Estimates, from a fitted model

Each compound, then its ML-estimated heat of formation [eV/atom]
Al₂Fe₂Gd₆NiO₁₆ -3.16
BaO₄Rh₂ -1.65
BFe₂N₃ -0.40
CuNiSn -0.17
NRb -0.13
GdSi₂ -0.61
CoPt₇ -0.04
ZrCo2Si -0.67
BaAl -0.25
NiIn₁.₉Ga₀.₁O₄ -1.71
AgCl₇EuSn -1.55
ErO₄Sb -2.70
Cl₄KSc -2.37
Ni₁₅Si₄ -0.39
InNb -0.10
OsF4 -1.68